# Properties predicted by machine learning for materials that may not exist

Within ML-r2SCAN, Sr2La2O5 (Pnma) (remark: without LO-TO splitting) is found to have a highest-frequency Γ mode without LO–TO splitting of 558 cm-1.
Within an ML model of the study of adsorption in HSE06 (starting from r2SCAN's structures), the (0001) surface of Mg4Ti3N6 (R-3m) is found to have a HSE06 adsorption energy of Cl of -2.17 eV.
HfGe2N4 (Pnma) was studied in ML-r2SCAN, where its directionally averaged lattice thermal conductivity κ$_l$ at 300 K for a monoisotopic composition (Peierls–Boltzmann equation, r2SCAN) equals 17.2 W m-1 K-1.
Within ML-HSE06, Ca$_3$F$_{10}$K$_2$Li$_2$ (P2$_1$/c) is found to have an estimated band-gap energy of 9.15 eV.
Within ML-HSE06+D3, YGaF8 (P-1) is found to have a formation energy per atom of -2.89 eV per atom.
Within ML-r2SCAN, GaLa$_{11}$Os$_3$Sb (P-6m2) is found to have a formation energy per atom of -0.37 eV per atom.
Within ML-HSE06, CoCuAg2SnTeS4 (P-1) is found to have an estimated band-gap energy of 1.02 eV.
C$_9$H$_{11}$BiO$_5$S (P2$_1$) was studied in ML-HSE06, where its estimated band-gap energy equals 4.44 eV.
Cs2CdTiO4 (Pca21) was studied in ML-r2SCAN+U and HSE06, where its total (electronic + ionic) dielectric constant equals 9.3.
Li2CdSiTe4 (I-42m) was studied in ML-r2SCAN, where its electron band mass equals 0.41 m0.
Ga–Si–Te–Se glass (5 at.% Ga, 10 at.% Si, 36 at.% Te and 49 at.% Se) was studied in ML-HSE06 (remark: a learned potential made the glass), where its estimated E$_g$ excluding tail states equals 1.65 eV.
Within ML-r2SCAN+D4, Ni$_5$P$_2$S$_2$Sb$_2$Se$_2$ (P2$_1$3) is found to have a modulus of rigidity of 48.4 GPa.